Estimates, from a fitted model

For each compound: ML-estimated volume per atom [Å³]; ML-estimated formation enthalpy [eV atom⁻¹]; ML-estimated thermal conductivity κ [W m⁻¹ K⁻¹]; ML-estimated bulk modulus [GPa]; ML-estimated isotropic shear modulus [GPa]
BaPrI2Br3 = 35.1, -2.2, 0.440, 23.9, 12.2
AsW3O11 = 13.61, -2.0, 2.51, 74, 44.4
Ba2Nd10O17 = 16.14, -3.6, 1.77, 127, 57
Pb0.06S0.92Sn0.94 = 24.8, -0.50, 0.95, 34.4, 19.8
V6Si2Ga = 13.64, -0.46, 8.6, 177, 97
Ga3Ta5W = 16.44, -0.25, 11.2, 206, 100
K11Na2NdTc3F28 = 16.02, -3.0, 1.06, 35.4, 17.1
YAl10Mo2 = 16.47, -0.34, 8.8, 114, 87
BaTb2Te0.8S3.2 (#62) = 27.6, -2.3, 1.36, 59, 29.9
Ba5Bi2In2IrClO13 = 17.14, -2.1, 1.25, 85, 36.1
MgH6C4S6 (#14) = 15.44, -0.16, 2.11, 11.5, 6.6
MgH9C3Cl2O4 = 11.19, -0.9, 1.86, 14.4, 8.4
Rb4SnAs6 = 34.3, -0.47, 0.71, 18.5, 10.1
Gd2ErClO4 = 16.59, -3.7, 2.81, 101, 46.0
Ho2GeAg2S6 = 21.4, -1.2, 0.77, 65, 27.4
Nb2AgF12 = 14.75, -2.8, 1.36, 15.9, 8.9